# Output of a DFT surrogate for possibly hypothetical materials (not first-principles results)

* La2Pt4AuGe3 in P-4m2, #115: ML-r²SCAN E-modulus 56 GPa